Predictions of a model fitted to DFT for materials that may not exist (not first-principles results):

Within ML-r2SCAN+U, Rb2Cs3PuO6 [C2/m] is found to have a formation energy of -2.0 eV/atom.

Within ML-r2SCAN and HSE06, Na2Ta8Al8O33 [P21] is found to have an optical dielectric constant of 3.7.

Within ML-r2SCAN+rVV10, amorphous tungsten-arsenic-sulfur (35 at.% W, 25 at.% As and 40 at.% S) (remark: a learned potential made the glass) is found to have a formation energy of -0.3 eV/atom.

A Ba vacancy (V_Ba) in BaCa₂Eu₂O₅ [No. 2] (under the most favorable growth conditions for the defect) was studied in ML-r2SCAN with HSE06 band edges (remark: further charges may be stable), where its defect formation energy at mid-gap equals -0.2 eV.